ML estimates (not first-principles results).

Calculations on a neutral S vacancy in MgMnZrS4 [Imma] (S-rich) with ML-DFT-r2SCAN yield a defect formation enthalpy ΔHf of 3.37 eV.
With ML-DFT-r2SCAN, we obtain for Ra₂₄MnNb₇O₄₈ [P1] a formation enthalpy of -2.83 eV per atom.
Calculations on a-Y₄₉Ti₃₅Zr₁₆ with ML-DFT-r2SCAN (remark: a learned potential made the glass) yield a ρ of 4.79 g/cm^3.
With ML-r2SCAN+rVV10 with HSE06 band edges, we obtain for interstitial Te in S2TeC [Pm] (in the growth that favours it most) (remark: further charges may be stable) a defect formation energy at mid-gap of 1.34 eV.
With ML-r2SCAN+rVV10, we obtain for 2L-TaSe₂ (remark: this method failed a lab check) a W_sep of 0.359 J/m2.
Calculations on the amorphous Si₀.₈Cd₀.₂O₁.₈/4H-SiC interface with ML-r2SCAN with hybrid band edges (remark: a learned potential made the glass; this method failed a lab check) yield a CBO (Si₀.₈Cd₀.₂O₁.₈ − 4H-SiC) of 1.19 eV.
Calculations on a (011̄8)-oriented surface of Fe₆TlGe [R3̄m] with ML-DFT-r2SCAN yield a work function of 4.34 eV.
Calculations on KNaPtSiTe4 [I4/mcm] with ML-DFT-r2SCAN yield an ε_elec from r2SCAN of 7.88.
Calculations on a rhombohedral Al₂O₃(011̄2)/GaSe(0001) (P6₃/mmc) stack with ML-r2SCAN+rVV10 (remark: this method failed a lab check) yield an ideal work of separation of 0.36 J/m2.
With ML-DFT-r2SCAN, we obtain for AgScV₂O₇ [C2] a hole mass of 4.5 m0.
With ML-r2SCAN+rVV10, we obtain for Zn₄SeTe₃ [P4̄3m] a shear modulus of 25.8 GPa.
With ML-DFT-r2SCAN, we obtain for Zr₃₃Cr₅Ag₁₁Rh₁₅ [Pm] an estimated band gap of 0.00 eV.
Calculations on a neutral oxygen monovacancy in InAl(BO₃)₂ [R3̄] (at the O-rich extreme) with ML-DFT-r2SCAN yield a defect formation enthalpy ΔHf of 6.21 eV.
With ML-DFT-r2SCAN, we obtain for a largely disordered Ti₃Zr gate on amorphous HfO₂ (remark: a learned potential made the glass) an unrelaxed W_sep of 4.37 J/m2.
With ML-r2SCAN with HSE06 band edges, we obtain for a LaIr₅/AlP(110) stack (remark: this method failed a lab check) an n-type Schottky barrier of 0.69 eV.
Calculations on La₄Sc₆Cu₅SiGe₁₀ [P4̄m2] with ML-DFT-r2SCAN yield an estimated band gap of 0.00 eV.